Sm2O3 (space group C2/m), O vacancy; ML-DD-RSH-CAM (remark: further charges may be stable; 4f levels left out); (0/-) thermodynamic transition level above the valence band edge 5.71 eV
SrLa4Al6O16 (space group Pm); ML-DD-r²SCANH with spin-orbit coupling; predicted energy band gap 6.27 eV
tetragonal WSi2(001) deposited on trigonal HfSe2(0001); ML-r²SCAN+rVV10 (remark: this method failed a lab check); separation work 0.59 J m⁻²
Y6Fe2Ga (space group R3), (10-14) surface; ML-RPBE; Cl adsorption energy (RPBE) -2.90 eV
amorphous Zn0.86In0.14O1.07; ML-r²SCAN+rVV10 (remark: a learned potential made the glass); Young's modulus E 92 GPa
Ti2Co3Os(10-12) slab (space group P6_3/mmc); an ML model of the study of adsorption in HSE06+D4 (starting from r²SCAN's structures); adsorption energy of oxygen from HSE06 with the D4 dispersion correction -2.19 eV
a-HfSiO4 covered by Pt3Hf; ML-r2SCAN (remark: a learned potential made the glass; this method failed a lab check); EWF 4.84 eV
BaAu4As3 (space group P4/mmm); ML-r2SCAN; intraband plasma frequency 4.02 eV
amorphous Zr49Nb42Hf9 oxide; ML-r²SCAN+rVV10 (remark: a learned potential made the glass); Young's modulus E 110 GPa
Ni2OF2 (space group R-3m); ML-r²SCAN+U; conduction-band effective mass 3.3 m₀
Ru2Si on GaN(0001); ML-r2SCAN; interface energy per unit area 1.90 J m⁻²
Cr5In3Se8S2 (space group I4132), In and Se on each other's sites, charge: 0; ML-r2SCAN; site-exchange energy for two neighboring atoms 2.74 eV